Surrogate-model predictions

monoclinic HfO2, N–Ag complex (N(i)–Ag(Hf)) | ML-HSE06 (remark: shallow levels aren't counted) | transition level above valence band (+1/0) 1.11 eV